Predictions of a model fitted to DFT for materials that may not exist

With ML-r2SCAN meta-GGA, we obtain for Gd$_3$La$_{13}$O$_{24}$ (C2) a distance to the next conduction band of its spin of 0.3 eV.
With ML-r2SCAN meta-GGA, we obtain for Nd$_3$CuGa$_{10}$ (Pmmm) a reflectance (dip in reflectance) of 55 %.
With ML-r²SCAN+rVV10, we obtain for Sr$_3$TaAs$_4$ (Pnma) an elastic constant (C44) of 27 GPa.
With ML-r2SCAN meta-GGA, we obtain for Be$_4$CaAu$_2$O$_8$ (I4/mmm) a predicted least direct gap of 1.9 eV.
With ML-r2SCAN meta-GGA, we obtain for Sr$_3$Ga$_2$P$_4$(101) (C2/c) a tensile surface stress averaged over directions of 0.5 N/m.
Calculations on Ag3TaS4 (P-43m) with ML-r2SCAN meta-GGA yield a r2SCAN gap without the coupling of 2.1 eV.
With ML-r²SCAN+rVV10, we obtain for Sr$_6$Ge$_3$As$_4$S$_{18}$ (Ama2) an electron mass (along c) of 1.0 m_e.
Calculations on Y2Rh3Cu (R-3m) with ML-r2SCAN meta-GGA yield an elastic constant (C44) of 37 GPa.
With ML-r²SCAN+rVV10, we obtain for Y$_6$BiSn$_3$Se$_2$ (C2/m) an absorption of a small sphere in water (700 to 1350 nm) of 7.0 μm²/μm³.
Calculations on AgVN$_2$ (P6$_3$/mmc) with ML-r2SCAN meta-GGA yield a Debye temperature of 456 K.
With ML-r²SCAN + spin-orbit coupling, we obtain for CsGdMgTe$_3$ (Cmcm) a r2SCAN gap with the coupling of 1.7 eV.
With ML-r²SCAN+rVV10, we obtain for Zn$_2$Cd$_2$GaTe$_4$P (P-1) a magnetic moment of 0.00 μB per atom.